Machine-learning estimates, not calculations

Q: What does estimated r2SCAN+rVV10 give for Fm-3m HfN(100) on Cmce P(010) (remark: this method failed a lab check: work of separation)?
A: The work of separation is 1.5 J/m^2.

Task: estimate the estimated r2SCAN+rVV10 result for V₃B₂(100) covered by BaAg₂(011).
Answer: work of separation 2.1 J/m^2